A machine-learned model estimated all of the following values to approximate the stated functional; they are not calculations or measurements. Some random noise has been added.

In this work, the neutral-state binding energy for the W adatom immediately neighbouring an adsorbed Zn atom in 1L-WS2 at the ML-hybrid DFT (HSE06) level is 1.4 eV.
Evaluating the E_bind for neutral pair from neutral constituents (isolated defects minus complex) for sulfur at the carbon position next to iron in an interstitial position in 4H-SiC with ML-hybrid DFT (HSE06) gives about 0.8 eV.
Density functional theory with ML-hybrid DFT (HSE06) puts the complex binding energy (positive means attraction) for neutral defects for a Te–H defect pair (Te(O)–H(i)) in α-quartz germanium dioxide (P3121) at -0.7 eV.
Note that the ML-hybrid DFT (HSE06) binding energy (> 0 is attractive) for neutral defects for the Cr_i-Ti_C associate in C (No. 227) is about 3.03 eV.
